At the ML-r²SCAN+rVV10 level, AlPO4(10-10) on top of ZrRh3(100), fit 4 shows a minimum interfacial distance of 2.07 Å.

According to ML-r²SCAN+U, Hf2Fe2AsO9 (space group Pbca) has a F_vib(298 K) of 44 meV/atom.

According to ML-r2SCAN, CaFeGe2Si (space group I4mm) has a bandwidth of hyperbolic dispersion of 0.000 eV.

At the ML-r2SCAN level, Sr6Sc6Pa2Si3Ag3 (space group R-3m) shows a density of states at the Fermi energy of 0.67 per eV per atom.

At the ML-r2SCAN level, Co7As4Rh (space group Amm2) shows a paramagnetic Curie–Weiss temperature of 116 K.

According to ML-r2SCAN, TiTaC (space group Pnma) has a transverse speed of sound of 3.46 km s⁻¹.

At the ML-r2SCAN level, Sb5SrMg6 (space group Immm) shows a C33 of 73 GPa.

At the ML-r²SCAN+U level, CuScGaO4 (space group I4/mcm) shows a magnetic moment of 0.000 μB per atom.

According to ML-r2SCAN, BaAuInBi2 (space group I4mm) has an ε2^inter(1.5 eV) of 18.8.

At the ML-r2SCAN level, Sr3SbAlS3 (space group P-1) (at 300 K) shows a lattice thermal diffusivity (D_lat) of 1.36 mm²/s.

According to ML-r2SCAN, PtSnSe (space group P-1) has a polaron mass for holes of 0.335 m_e.

At the ML-r2SCAN level, Ra2Bi2O7 (space group I4mm) (at 300 K) shows a median relaxation time τ of the heat carriers of 11.4 ps.